These calculated values have been blurred a little, so none is exact

| formula | space group | system | functional | remark | +2/+1 thermodynamic level below the CBM [eV] |
|---|---|---|---|---|---|
| α-Al2O3 | R-3c | nearest-neighbor pair of the aluminum vacancy and a zinc atom occupying an aluminum site | approximate HSE06 | Zn_Al–v_Al(+2) can rearrange into a lower defect; Zn_Al–v_Al(+1) can rearrange into a lower defect; Zn_Al–v_Al can rearrange into a lower defect | 7.26 |